Approximate values from a learned model for real and hypothetical materials (not first-principles results):

Calculations on Sn(100) on PbWO4(001) (scheelite structure) with ML-r2SCAN+rVV10 with HSE06 band edges yield an n-type SBH of 1.13 eV.
Calculations on cadmium tin arsenide (space group P2/m) with ML-r2SCAN+rVV10 yield a predicted band gap E$_g$ of 0.00 eV.